# Properties predicted by machine learning for known or invented materials

Crystal  Space group  System  Method  Constant-volume heat capacity [MJ/(m³ K)]
BaRuO4  I41/a  at 300 K  ML-DFT-r2SCAN  2.0
Cs2ZnHfS4  Fddd  at 300 K  ML-DFT-r2SCAN  1.2
trigonal Cr3TeCl7  P3m1  at 300 K  ML-r2SCAN+rVV10  1.6
orthorhombic TlCa3Sb3  Pnma  at 300 K  ML-r2SCAN+rVV10  1.3
rhombohedral ScY3S6  R-3  at 300 K  ML-DFT-r2SCAN  1.5
orthorhombic Gd2RaO4  Pnma  at 300 K  ML-DFT-r2SCAN  2.2
orthorhombic Sr4NF5  Immm  at 300 K  ML-DFT-r2SCAN  2.1
hexagonal BiNbS3Br2F  P63/mmc  at 300 K  ML-r2SCAN+rVV10  1.5
GaScO3  P31m  at 300 K  ML-DFT-r2SCAN  2.8
monoclinic YNa2SO4F3  C2/c  at 300 K  ML-DFT-r2SCAN  2.5
triclinic Be2ScYK2Te6  P-1  at 300 K  ML-r2SCAN+rVV10  1.2
orthorhombic Sc2SrS4  Pnma  at 300 K  ML-DFT-r2SCAN  1.7
CaZn3Se2S2  R3  at 300 K  ML-DFT-r2SCAN  1.6
orthorhombic AsOF3  P212121  at 300 K  ML-DFT-r2SCAN  2.4
orthorhombic PbSr2BaTe4  Cmmm  at 300 K  ML-DFT-r2SCAN  1.1
trigonal InF3  P-3c1  at 300 K  ML-DFT-r2SCAN  2.4
rhombohedral AgTeO3  R3  at 300 K  ML-DFT-r2SCAN  2.4
monoclinic Li7Cs14H3N6  P2/m  at 300 K  ML-r2SCAN+rVV10  1.3
monoclinic BaGeP2O8  C2/c  at 300 K  ML-DFT-r2SCAN  2.1
trigonal BaHI  P31m  at 300 K  ML-DFT-r2SCAN  1.0
rhombohedral TiMn3Ba4O12  R-3m  at 300 K  ML-r2SCAN+U  2.5
rhombohedral ZrTaP3O12  R3c  at 300 K  ML-DFT-r2SCAN  1.8
tetragonal ZrHf2O6  I-4  at 300 K  ML-r2SCAN+rVV10  2.8
Ba2SrCr2O6  I4/mmm  at 300 K  ML-r2SCAN+U  2.4